Throughout this document, values are a machine-learned model's estimates of what the named functional would produce, not calculations or measurements. Some random noise has been added.

Density functional theory with ML-DFT-r2SCAN puts the relaxed separation energy per unit area for Ir(111) on rock salt-structured KCl(001) with an amount of O equivalent to 0.73 ML trapped beneath the film (remark: not checked against measurements) at 0.2 J m-2.
For the vacancy-centred Se3NV cluster in Ge, the total association energy (energy released when the vacancy and all dopants come together, all species neutral) at the ML-DFT-HSE06 level of theory is 8.4 eV.
[ML-DFT-r2SCAN] The segregation energy (final minus initial energy as the dopant leaves the semiconductor interior for the best interface site) for substitutional Be on the Ge site at the plane of contact between HfSi and Ge(110) (remark: an idealized interface) is -1.0 eV.
The ML-DFT-r2SCAN data give the bulk-to-interface transfer energy (dopant energy at the best interface site minus that in the semiconductor) for the Se_Si substitutional defect at the buried interface of NiGe-covered Si(110) (remark: an idealized interface) as -2.26 eV.
The predicted pair binding energy (positive means attraction) for neutral defects for a complex of an In-for-Ce substitution and a Mo interstitial defect in ceria (CeO$_2$), using ML-DFT-HSE06, is 1.26 eV.
For a lanthanum–chromium defect pair (La_{Ge}–Cr_{Si}) in zinc-blende Si0.5Ge0.5 (ordered alloy phase), the binding energy (positive if they attract) (between neutral defects) expected from ML-DFT-HSE06 is 2.1 eV.
Entry for a single N interstitial trapped by the B2V complex in diamond-cubic Ge (Fd-3m): ML-DFT-HSE06 capture energy (drop in energy on adding one neutral interstitial to the neutral cluster) = about 3.52 eV.
If ML-DFT-HSE06 is used for an interstitial S atom paired with Ni substituting for N in Si2N2O (Cmc2_1), the resulting binding energy (positive if they attract) (between neutral defects) is about 1.7 eV.
For the In(101)/ZrO₂(001) (tetragonal zirconia type) interface after the addition of 6.8e14 Ti atoms per square centimetre (remark: not checked against measurements), the ML-DFT-r2SCAN relaxed separation energy per unit area is 1.6 J m-2.
